Predictions of a model fitted to DFT for real and hypothetical materials

ML-r2SCAN+rVV10 run on R-3m PdCoO2(0001) on Immm RbO(011) (remark: this method failed a lab check) finished: separation work = 1.05 J/m^2
ML-r2SCAN+rVV10 run on I4/mcm pentaniobium trisilicide (110) grown on R-3m RbHoO2(0001) (remark: this method failed a lab check) finished: separation work = 0.36 J/m^2
ML-r2SCAN+rVV10 run on Pm-3m Ti3AlN(111) grown on Pnnm indium monosulfide (010) (remark: this method failed a lab check) finished: separation work = 3.12 J/m^2
ML-r2SCAN+rVV10 run on P63/mmc Ti2AlC(0001) grown on Fd-3m calcium pyroniobate (110) (remark: this method failed a lab check) finished: separation work = 2.31 J/m^2
ML-r2SCAN+rVV10 run on Pnma platinum silicide (011) grown on Fm-3m yttrium monoselenide (100), fit 2 (remark: this method failed a lab check) finished: separation work = 1.75 J/m^2
ML-r2SCAN+rVV10 run on P21/m Pt6Si5(001) grown on P63/m lanthanum bromide (10-10) (remark: this method failed a lab check) finished: separation work = 0.38 J/m^2
ML-r2SCAN+rVV10 run on P4/nmm lanthanum fluorosulfide (001) grown on Pnma calcium stannate (010) (remark: this method failed a lab check) finished: separation work = 1.50 J/m^2
ML-r2SCAN+rVV10 run on P4/nmm LaCuOSe(101) on I-42d AgGaS2(101) (remark: this method failed a lab check) finished: separation work = 0.89 J/m^2
ML-r2SCAN+rVV10 run on Fm-3m barium fluoride (110) grown on P63/mmc AuSn(10-10) (remark: this method failed a lab check) finished: separation work = 0.45 J/m^2
ML-r2SCAN+rVV10 run on F-43m gallium nitride (110) grown on F-43m TiPtGe(110) (remark: this method failed a lab check) finished: separation work = 2.62 J/m^2
ML-r2SCAN+rVV10 run on P21/c TlAsS2(001) on P-1 HfZrO4(110) [baddeleyite (110)] (remark: this method failed a lab check) finished: separation work = 0.73 J/m^2
ML-r2SCAN+rVV10 run on Fm-3m AcH2(110) on Fd-3m Ca2Nb2O7(110) (remark: this method failed a lab check) finished: separation work = 1.53 J/m^2